# Estimates from a network trained on simulations for real and hypothetical materials

amorphous SiAlOxNy (Si:Al = 95:5, O:N = 76:24) was studied in ML-DFT (r2SCAN) (remark: a learned potential made the glass), where its estimated Eg (with band tails) equals 4.0 eV.
amorphous Mg0.37Y0.29Si0.23Al0.11O1.43 was studied in ML-DFT (r2SCAN) (remark: a learned potential made the glass), where its estimated Eg (with band tails) equals 4.2 eV.
Within ML-hybrid DFT (HSE06), amorphous SiTaYOxNy (Si:Ta:Y = 68:21:11, O:N = 88:12) (remark: a learned potential made the glass) is found to have an estimated Eg (with band tails) of 4.2 eV.
Within ML-hybrid DFT (HSE06), amorphous Sc36Si33Al31 oxynitride with 31% N (remark: a learned potential made the glass) is found to have an estimated Eg (with band tails) of 4.1 eV.
amorphous Ga0.69Al0.31O1.5 was studied in ML-hybrid DFT (HSE06) (remark: a learned potential made the glass), where its estimated Eg (with band tails) equals 4.4 eV.
amorphous Ge36Se37Si15Te12 was studied in ML-r2SCAN+D3 (remark: a learned potential made the glass), where its estimated gap without tail states equals 1.4 eV.
Within ML-hybrid DFT (HSE06), amorphous As66S34 (remark: a learned potential made the glass) is found to have an estimated gap without tail states of 2.1 eV.
Within ML-hybrid DFT (HSE06), amorphous As40Sb8Se49Te3 (remark: a learned potential made the glass) is found to have an estimated gap without tail states of 2.0 eV.
amorphous Si81Al19 oxide was studied in ML-DFT (r2SCAN) (remark: a learned potential made the glass), where its estimated Eg (with band tails) equals 5.0 eV.
amorphous Cr13Ga12Ge27Se48 was studied in ML-hybrid DFT (HSE06) (remark: a learned potential made the glass), where its estimated gap without tail states equals 2.1 eV.
Within ML-DFT (r2SCAN), amorphous Ga0.62Sc0.24Lu0.1Al0.04O1.5 (remark: a learned potential made the glass) is found to have an estimated Eg (with band tails) of 3.5 eV.
Within ML-r2SCAN+D3, amorphous Ge22Te78 (remark: a learned potential made the glass) is found to have an estimated gap without tail states of 0.9 eV.
amorphous As31Ga11Se47Si4Te7 was studied in ML-hybrid DFT (HSE06) (remark: a learned potential made the glass), where its estimated gap without tail states equals 2.0 eV.
Within ML-r2SCAN+D3, amorphous Ge10Sb23Se55Ta12 (remark: a learned potential made the glass) is found to have an estimated gap without tail states of 1.5 eV.
Within ML-hybrid DFT (HSE06), amorphous La61Si33Sc6 oxide (remark: a learned potential made the glass) is found to have an estimated Eg (with band tails) of 5.4 eV.
amorphous LaAlOxNy (La:Al = 77:23, O:N = 81:19) was studied in ML-DFT (r2SCAN) (remark: a learned potential made the glass), where its estimated Eg (with band tails) equals 2.7 eV.
amorphous Si0.41Y0.33La0.26O1.705 was studied in ML-DFT (r2SCAN) (remark: a learned potential made the glass), where its estimated Eg (with band tails) equals 4.5 eV.
Ta₂O₅-SiO₂-MgO glass (molar ratio 60:30.4:9.6) was studied in ML-hybrid DFT (HSE06) (remark: a learned potential made the glass), where its estimated Eg (with band tails) equals 4.7 eV.
Within ML-hybrid DFT (HSE06), amorphous Ti0.37Si0.32Y0.31O1.845 (remark: a learned potential made the glass) is found to have an estimated Eg (with band tails) of 4.5 eV.
Within ML-r2SCAN+D3, amorphous As41Se43Te16 (remark: a learned potential made the glass) is found to have an estimated gap without tail states of 1.4 eV.
Within ML-DFT (r2SCAN), amorphous Al0.79Si0.12Sc0.09O1.56 (remark: a learned potential made the glass) is found to have an estimated Eg (with band tails) of 4.3 eV.
amorphous Si86Sr9Ti5 oxide was studied in ML-DFT (r2SCAN) (remark: a learned potential made the glass), where its estimated Eg (with band tails) equals 3.5 eV.
amorphous As16Sb31Si53 was studied in ML-r2SCAN+D3 (remark: a learned potential made the glass), where its estimated gap without tail states equals 1.3 eV.
Within ML-hybrid DFT (HSE06), amorphous Sr46Si34Mg20 oxide (remark: a learned potential made the glass) is found to have an estimated Eg (with band tails) of 5.1 eV.